| Formula | Space group | Method | DOS effective mass md* of the conduction band [mₑ] |
|---|---|---|---|
| B7H4Bi2O2 | P212121, No. 19 | ML-r2SCAN+rVV10 | 1.90 |
| CaScF5 | Immm, No. 71 | ML-DFT-r2SCAN | 7.0 |
| CsLiHfCl3F3 | P-31c, No. 163 | ML-r2SCAN+rVV10 | 13.1 |
| Sr3Ge6O9N4 | P3, No. 143 | ML-DFT-r2SCAN | 0.37 |
| KNa2Pb2Br7 | I4/mmm, No. 139 | ML-r2SCAN+rVV10 | 0.98 |
| Nb2O2(SO4)3 | Pna21, No. 33 | ML-DFT-r2SCAN | 9.4 |
| SrFeTeO5 | C2/c, No. 15 | ML-DFT-r2SCAN | 0.46 |
| ordered LiBa0.5Ca0.5As0.5P0.5 | P3m1, No. 156 | ML-DFT-r2SCAN | 1.17 |
| Po2UO7 | Pmn21, No. 31 | ML-r2SCAN+rVV10 | 26.4 |
| NaGeVCl6 | P-31c | ML-r2SCAN+U | 3.9 |
| Sr8Y3ThMn4S20 | Cmc21, No. 36 | ML-DFT-r2SCAN | 5.1 |
| CsLiHfCl6 | P-31c, No. 163 | ML-r2SCAN+rVV10 | 13.5 |